# Values estimated by a neural network for real and hypothetical materials (not first-principles results)

| crystal | method | remark | barrier height for holes going from the film to the substrate [eV] |
|---|---|---|---|
| tetragonal MgGeAs2(100)/hexagonal MoSe2(0001) interface | ML-r2SCAN+rVV10 with HSE06 band edges | - | 0.43 |
| P21 HfZrO4(001) [ferroelectric hafnia (100)] on P212121 BaSiO3(001) | ML-r2SCAN+rVV10 with HSE06 band edges | - | 0.24 |
| cubic Si(100)/tetragonal AlGaAs2(112) [zincblende (110)] interface | ML-r2SCAN+rVV10 with HSE06 band edges | - | 0.29 |
| Fm-3m PbS(100) on Pca21 HfO2(210), fit 3 | ML-r2SCAN+rVV10 with HSE06 band edges | - | 2.92 |
| Pna21 ZnSiN2(010) on I4/mmm Ba4Sb2O(001), fit 2 | ML-r2SCAN+rVV10 with HSE06 band edges | - | -2.48 |
| cubic KTaO3(110)/rhombohedral Al2O3(01-12) interface | ML-r2SCAN+rVV10 with HSE06 band edges | - | -0.15 |
| hexagonal BN(0001)/orthorhombic YBO3(100) interface | ML-r2SCAN+rVV10 with HSE06 band edges | - | 0.33 |
| tetragonal MgF2(110)/cubic CaO(100) interface | ML-r2SCAN+rVV10 with HSE06 band edges | - | -5.18 |
| orthorhombic GeAsSe(001)/cubic SrTiO3(100) interface, coincidence cell 3 | ML-r2SCAN+rVV10 with HSE06 band edges | - | 0.41 |
| trigonal AlPO4(0001)/cubic SrF2(111) interface | ML-r2SCAN+rVV10 with HSE06 band edges | - | 1.13 |
| R-3c InF3(01-12) on Pnnm FeP2(010) | ML-r2SCAN+rVV10 with HSE06 band edges | - | -4.40 |
| P63mc CdBr2(0001) [4H polytype] on R-3m SnSb2Te4(0001) | ML-r2SCAN+rVV10 with HSE06 band edges | - | -3.20 |
| cubic MgIn2S4(100)/orthorhombic AlGaN2(100) [wurtzite (11-20)] interface | ML-r2SCAN+rVV10 with HSE06 band edges | - | -0.06 |
| tetragonal PdSe(110)/tetragonal CdF2(110) interface | ML-r2SCAN+rVV10 with HSE06 band edges | - | 3.10 |
| I4/mcm Ba3TiS5(001) on Pnma SrH2(011) | ML-r2SCAN+rVV10 with HSE06 band edges | - | 1.21 |
| tetragonal Ga2AsP(112) [zincblende (110)]/tetragonal Ba3SiO5(112) interface | ML-r2SCAN+rVV10 with HSE06 band edges | - | -0.04 |
| rhombohedral ZnGeO3(0001)/orthorhombic DyCl3(010) interface, coincidence cell 2 | ML-r2SCAN+rVV10 with HSE06 band edges | 4f levels left out | 1.43 |
| Cmce KO(111) on Fm-3m Rb2PtCl6(111) | ML-r2SCAN+rVV10 with HSE06 band edges | - | 1.54 |
| rhombohedral RbHoO2(10-14)/cubic ZnS(110) interface | ML-r2SCAN+rVV10 with HSE06 band edges | 4f levels left out | -0.32 |
| Ia-3 Y2O3(110) on P4/nmm NdSF(001) | ML-r2SCAN+rVV10 with HSE06 band edges | 4f levels left out | -1.05 |
| hexagonal MoS2(0001)/cubic ScPdSb(110) interface | ML-r2SCAN+rVV10 with HSE06 band edges | - | -1.12 |
| Cmcm BaPdS2(110) on Imma Zn2SnO4(001) [spinel (100)] | ML-r2SCAN+rVV10 with HSE06 band edges | - | 1.66 |
| cubic BeS(111)B/tetragonal CaWO4(101) interface, coincidence cell 2 | ML-r2SCAN+rVV10 with HSE06 band edges | - | 2.53 |
| rhombohedral AlF3(01-12)/SiC(100) (F-43m) interface, coincidence cell 2 | ML-r2SCAN+rVV10 with HSE06 band edges | - | -5.94 |